Estimates, from a fitted model

# ML-estimated highest phonon frequency [cm⁻¹]; ML-estimated formation enthalpy [eV atom⁻¹]
Ca3Ta2ZnO9: 834 -3.14
Sr2GeO5: 831 -2.60
Hf4BN3: 631 -1.72
BaCa2Cr2O8: 880 -2.71
Cs2KMnZr6N6: 618 -1.32
TeWO4: 886 -1.67
Sn3VO4F3: 841 -2.19
CoC6S2Br3Cl: 1620 0.02
K2SrV2ZnO8: 920 -2.53
K2CoS2: 376 -1.08
CaCd(SiO3)2: 1032 -2.93
BaMoSe3: 285 -1.27
Lu0.93Y0.07VO4: 900 -3.15
GaRu2I9: 267 -0.37
K0.8Na0.2O1.87: 1087 -0.98
ZrCrN: 550 -1.18
CaCo3Ni2As3P2: 402 -0.56
Sm3Ti6Zn3C3O11: 754 -2.46
BAlO2: 1140 -2.63
Ba2Cu(BrO)2: 475 -2.28
Nb3O2F5: 693 -2.85
InBiS3: 312 -0.52
V4Ru3: 300 -0.27
Cs2SnF6: 564 -2.98
Ba6AgF10: 310 -3.70
Sc6N5: 517 -2.00
VAg7Se6: 283 -0.25
As2Se5: 300 -0.08
GePbO4: 775 -1.39
NaCuN2: 1399 0.12
CuC2N2: 2398 0.38
SrIr8S14: 422 -0.62